A fitted model's guesses for possibly hypothetical materials:

| Crystal | Theory | Remark | ΔE_c (Zn0.875Mg0.125S0.3125Te0.6875 relative to In0.875Al0.125P) [eV] |
|---|---|---|---|
| Al0.125In0.875P/Zn0.875Mg0.125S0.3125Te0.6875, pseudomorphic on InP(001) | ML-HSE06+SOC | this method failed a lab check | 0.48 |